# Surrogate-model predictions for real and hypothetical materials (not first-principles results)

[ML-hybrid DFT (HSE06)] Mn2Zn3Ni2GeSe6S4 (I-4): clamped-ion dielectric permittivity ε(∞) = 7.7